Estimates, from a fitted model

For each compound: ML-estimated band gap energy [eV]; ML-estimated formation enthalpy [eV/atom]
Tl1.6Na0.4GeTe3 0.60 -0.32
C6H2CuCl3 2.27 -0.06
Ba2 Ge1 S2 Te2 (Ama2) 1.80 -1.47
Co2.87In0.13O4 1.45 -1.36
EuIn2As1.95P0.05 0.11 -0.74
AgAl0.1In0.9Te2 1.11 -0.31
CsRhO2 1.68 -1.24
Sm4Ge2S3O7 3.19 -2.86
Ca2 Cl1 Fe1 S3 1.54 -1.79
In1.2Cu0.5Se2.5 0.96 -0.53
Ce4 In1 S9 Sb1 1.91 -1.82
Cl5 La3 O8 Sb4 3.62 -2.39
In2 Ni1 O4 (P21/m) 2.53 -1.70
Ba4 Se10 Zr3 0.86 -1.91
NdP5 0.64 -0.66
NaTl0.9Hg0.1O2 2.37 -1.20